Compound; Symmetry; Case; Functional; Result
YKTe2(10-17) surface; R-3m; from the bulk band edges; ML-hybrid DFT (HSE06); ionization energy 4.60 eV
Li14Hf3Al15O19; C2/m; -; ML-DFT (r2SCAN); plasma frequency ωp 2.36 eV